Calculated results with some random noise added

We ran approximate HSE06 hybrid DFT on the point defect V(As) in cubic boron monoarsenide (remark: v_As(+1) can rearrange into a lower defect; v_As(0) can rearrange into a lower defect) and found that its (+1/0) donor level above the valence band is 1.3 eV. When Sn on Si's site next to interstitial Si in diamond cubic Si [Fd-3m] is calculated with approximate HSE06 hybrid DFT, the (+2/0) transition level above the valence band is 0.6 eV. We ran approximate HSE06 hybrid DFT on the H(i)–V(Ga) pair in wurtzite gallium mononitride and found that its (+1/0) donor level above the valence band is 1.33 eV. When the C(O)–C(O) pair in monoclinic gallium sesquioxide is calculated with approximate HSE06 hybrid DFT, the (+1/−1) transition level above the valence band is 2.86 eV.